ML-r²SCAN predicts that tetragonal Hf₆TaFe₉W₂ intermetallic (space group P4/mmm) has an estimated band gap of 0.00 eV.

ML-r²SCAN predicts that HfO₂ with a Ru₃Al metal gate (remark: a learned potential made the glass) has a unrelaxed work of separation of 2.32 J/m².

ML-r²SCAN gives the monoclinic Ga₉Sn₂SiBiAs₅(201̄) surface (space group C2) an adsorption energy of OH by r2SCAN of -0.59 eV.

ML-r²SCAN+rVV10 gives 1L GaS in contact with Sc(0001) a unrelaxed work of separation of 5.98 J/m².

ML-r²SCAN+U+rVV10 predicts that orthorhombic potassium copper gallium fluoride KCuGaF₆ (space group Pnma) has a formation energy of -2.67 eV per atom.

ML-r²SCAN, quasi-harmonic to first order predicts that Pd3Sn2P (space group Cmc21) has a mean linear thermal expansion at 300 K by r2SCAN of 12.4 10⁻⁶/K.

ML-r²SCAN gives a neutral Lu vacancy in orthorhombic LuBa₂H₃O₂ (space group Cccm) (Lu-rich) a formation energy of 8.14 eV.

ML-HSE06 gives triclinic CsFr₂At₃F₁₂ (space group P1̄) an estimated band gap of 4.04 eV.